Calculated results with some random noise added

Compound  Space group  System  Method  Remark  Result
beta-Ga2O3  -  Zn at a Ga site beside Fe replacing a Ga atom  approximate HSE06  -  fixed-charge binding energy (q = +1) 0.42 eV
4H-SiC  -  N on C's site next to O on C's site  approximate HSE06  -  pair binding energy (N_C(+1) + O_C(0) → N_C–O_C(+1)) 0.31 eV
monoclinic ZrO2  -  Ta in place of one Zr atom next to substitutional Y on the Zr sublattice  approximate HSE06  -  transition level above valence band (+1/0) 0.47 eV
monoclinic HfO2  P21/c  nearest-neighbour pair of the Y_Hf substitutional defect and one Mg atom in place of a host Hf atom  approximate HSE06  the host may rearrange around Mg_Hf–Y_Hf(+2); the host may rearrange around Mg_Hf(+2); the host may rearrange around Y_Hf(+1)  pair binding energy for a Fermi level at the host's own trapped hole's level 0.22 eV
SnO  P4/nmm  interstitial Cu diffusion, tetragonal, charge +1  approximate HSE06  -  activation energy for migration (within the (0 0 1) plane) 1.09 eV
wurtzite ZnO  -  complex of the Na_Zn substitutional defect and one Na atom in place of a host Zn atom at nearest-neighbour separation  approximate HSE06  -  -1/-2 ionization level above the VBM 0.88 eV
α-quartz SiO2  P3221  complex of an interstitial Na atom and one Mg atom in place of a host Si atom at nearest-neighbour separation  approximate HSE06  -  complex binding energy, Mg_Si(-2) + Na_i(+1) → Mg_Si–Na_i(-1) 2.15 eV
wurtzite GaN  -  Al_Ga-Be_i pair  approximate HSE06  -  reaction energy gain for Al_Ga(0) + Be_i(+2) → Al_Ga–Be_i(+2) 0.19 eV